Neither calculated nor measured, every value below is a machine-learned model's estimate of what the named method would find. Some random noise has been added.

What does ML-estimated HSE06 give for the complex binding energy (sum of the two neutral formation energies minus that of the neutral pair) of a defect pair in zinc-blende GaP with substitutional vanadium on the Ga site next to one Ru atom in an interstitial position? 2.00 eV.
The ML-estimated HSE06 neutral-state binding energy for the 1NN complex of a single vanadium interstitial with an extra Nb atom between lattice sites in quartz-type GeO2 is 0.95 eV.
System: MoS2 (P63/mmc) with an extra Au atom between lattice sites sitting right next to the S monovacancy; functional: ML-estimated HSE06; pair binding energy (energy of the isolated neutral defects minus that of the neutral pair): 2.7 eV.
The ML-estimated HSE06 data give the neutral binding energy (referenced to the two isolated neutral defects, positive if pairing is favoured) for substitutional Ni on the La site immediately neighbouring a single Te atom replacing O in La2O3 (P-3m1) as about 2.00 eV.
The predicted neutral complex binding energy for the V_O defect and Pt at a site normally held by Al in adjacent positions in the θ-Al2O3 lattice, using ML-estimated HSE06, is about 2.34 eV.
What does ML-estimated HSE06 give for the pair stabilization energy (energy saved by combining two neutral defects into a neutral complex) of one O atom in place of a host As atom with substitutional Pt on the Ga site as its nearest neighbour in GaAs? about 0.49 eV.
With the ML-estimated HSE06 functional, the neutral-state binding energy for the first-neighbour pair formed by Nb occupying one Ga site and a single Na interstitial in β-Ga2O3 works out to about 0.00 eV.
System: S at a site normally held by O and substitutional Sb on the Zr site side by side in ZrSiO4 (remark: all defects neutral); functional: ML-estimated HSE06; defect-defect binding energy: about 0.7 eV.
Estimated binding energy (energy released when two neutral defects form a neutral pair) for the O vacancy immediately neighbouring Cl substituting for O in HfSiO4 (ML-estimated HSE06): 1.28 eV.
The defect-pair binding energy that ML-estimated HSE06 assigns to anatase TiO2 with Fe occupying one Ti site sitting right next to As on the Ti sublattice (remark: all defects neutral) is 3.3 eV.
For the pair dissociation energy (energy needed to split the neutral pair into isolated neutral defects) of ZnO with the Ti-on-Zn substitution sitting right next to the Si-on-O substitution, ML-estimated HSE06 yields 1.15 eV.
The ML-estimated HSE06 value of the pairwise binding energy for one P atom in place of a host N atom next to an extra W atom between lattice sites in wurtzite GaN (remark: all defects neutral) is 1.1 eV.
Within ML-estimated HSE06, the association energy (energy released on pairing, with all species neutral) for θ-Al2O3 with substitutional Cr on the Al site sitting right next to the P_Al substitutional defect comes to 0.84 eV.
What does ML-estimated HSE06 give for the pair binding energy (neutral charge states, negative if unbound) of a complex of one N atom in place of a host O atom and the Ta-on-Be substitution at nearest-neighbour separation in wurtzite BeO? 7.7 eV.
Entry for the W_i defect adjacent to Sc substituting for Sn in litharge-type SnO (remark: all defects neutral): ML-estimated HSE06 defect-defect binding energy = -0.6 eV.
